* CaMnGa2 (space group Pnma), Ga/Mn site exchange, charge: 0: ML-r²SCAN formation energy of a close antisite pair 0.7 eV